Estimated by a model fitted to DFT

At the ML-predicted HSE06 level, P on the Si sublattice directly beside Be at a site normally held by Si in 3C-SiC shows a E_B (neutral) of 2.37 eV. At the ML-estimated HSE06 level, one Co atom in an interstitial position adjacent to Pt on the Si sublattice in diamond cubic Si (Fd-3m) shows a binding energy of the neutral pair of 1.24 eV. According to estimated HSE06, a complex of an iodine atom occupying an oxygen site and tantalum on the titanium site in rutile TiO2 (remark: shallow levels aren't counted) has a E_C − ε(+4/+2) of 2.76 eV. At the ML-estimated HSE06 level, interstitial Br, q = -1 in wurtzite BeO shows a diffusion barrier of 1.67 eV. At the surrogate HSE06 level, Be on Hf's site next to Y on Hf's site in monoclinic HfO2 shows a pair binding energy for a Fermi level at mid-gap of -0.08 eV. At the ML-HSE06 level, a potassium interstitial next to interstitial manganese in rock-salt MgO shows a binding energy (positive if they attract) (K_i(+1) + Mn_i(0) → K_i–Mn_i(+1)) of 0.18 eV. According to ML-r2SCAN, diffusing He interstitials carrying total charge 0 in β-Ga2O3 has a migration barrier of 0.38 eV. According to ML-HSE06, a K_i interstitial beside N in place of one Ge atom in germanium has a binding energy (positive if they attract) (Fermi level at mid-gap) of 1.01 eV. At the surrogate r2SCAN level, the +2 state of C on interstitial sites in Al2O3 (R-3c) (corundum) shows a migration barrier of 3.08 eV. At the surrogate r2SCAN level, the interstitial Pd atom [0] in zinc-blende GaAs shows a migration energy of 0.32 eV. According to ML-predicted HSE06, the 1NN complex of Ag occupying one Zr site with the Li-on-Zr substitution in monoclinic ZrO2 (remark: shallow levels aren't counted) has a transition level above valence band (0/-1) of 0.95 eV. According to ML-estimated HSE06, a N_i interstitial beside K at a Zn site in ZnTe (F-43m) has a binding energy of the neutral pair of 0.89 eV. At the estimated HSE06 level, the +4 state of C in interstitial configuration in zinc-blende InP shows a long-range migration barrier of 1.82 eV. At the ML-predicted HSE06 level, a complex of the Zn monovacancy and one Mn atom in an interstitial position at nearest-neighbour separation in InGaZnO4 (P2/m) (an ordered alloy) shows a stabilization energy of the pair in v_Zn(+1) + Mn_i(+2) → v_Zn–Mn_i(+3) of 3.29 eV. According to ML-predicted r2SCAN, interstitially diffusing Bi carrying total charge +3 in GaN (P63mc) (wurtzite) has a migration energy of 1.54 eV. According to estimated HSE06, the first-neighbour pair formed by Li occupying one In site and C on the As sublattice in In0.5Ga0.5As, with In and Ga in alternate (001) planes (the real alloy is mostly random) has a binding energy in the neutral charge state of 0.12 eV. According to surrogate HSE06, Si on the Al sublattice immediately neighbouring Na occupying one Al site in w-AlN has a pair binding energy at total charge -1 of 1.24 eV. At the ML-HSE06 level, Fe on the In sublattice adjacent to Mg on the In sublattice in bixbyite In2O3 (Ia-3) (remark: shallow levels aren't counted) shows a transition level above valence band (0/-1) of 1.18 eV. According to surrogate HSE06, the Ga_B-S_N pair in cubic BN has a Fermi-level-dependent binding energy at mid-gap of -0.44 eV. At the surrogate HSE06 level, the Ag_C-Te_C complex in diamond (remark: shallow levels aren't counted) shows a (0/-1) level measured from the valence band maximum of 3.22 eV. According to ML-HSE06, the first-neighbour pair formed by Hf occupying one Ge site and Cu at an interstitial site in quartz-type GeO2 (remark: shallow levels aren't counted) has a ε(+1/-1) − E_V of 4.48 eV. According to ML-r2SCAN, migration of interstitial niobium in Si3N4 (P63/m) (β-phase, charge +3) has a long-range migration barrier of 0.88 eV. At the ML-HSE06 level, Mg substituting for Hf with the Mn_i defect as its nearest neighbour in Hf0.5Zr0.5O2 in hafnia's polar orthorhombic form, with Hf and Zr in alternate (001) planes shows an energy released by the reaction Mg_Hf(-2) + Mn_i(0) → Mg_Hf–Mn_i(-2) of 0.46 eV. According to ML-predicted HSE06, the Ge_Hf-Ge_Hf pair in zircon-type HfSiO4 has a Fermi-level-dependent binding energy at mid-gap of 0.13 eV. According to ML-predicted HSE06, C occupying one Se site as a nearest neighbour of the W monovacancy in bulk 2H-WSe2 has an equilibrium binding energy at the valence band's top of 1.2 eV. At the ML-estimated HSE06 level, As substituting for Si paired with Hf in place of one Si atom in α-quartz SiO2 (remark: shallow levels aren't counted) shows a transition level for +1/-1 relative to the VBM of 4.12 eV. At the ML-r2SCAN level, interstitial Ti diffusion in ZnS (F-43m) (zinc-blende, charge +4) shows a kinetic barrier to long-range diffusion of 1.82 eV. At the ML-predicted HSE06 level, a complex of Ta on the Sn sublattice and the Ta-on-Sn substitution at nearest-neighbour separation in rutile SnO2 (P42/mnm) shows a E_B (neutral) of -0.21 eV. According to ML-HSE06, one K atom in an interstitial position and Li substituting for Ga side by side in 3C-GaP has a binding energy (positive if they attract) (between neutral defects) of 2.88 eV. According to ML-HSE06, substitutional Zn on the Zr site paired with Be substituting for Si at nearest-neighbour distance in ZrSiO4 (I41/amd) has a binding energy for E_F pinned at mid-gap of -1.3 eV. At the ML-predicted HSE06 level, the Na_Zn substitutional defect with interstitial Ni as its nearest neighbour in wurtzite ZnO (remark: shallow levels aren't counted) shows a (+1/0) level measured from the valence band maximum of 1.59 eV.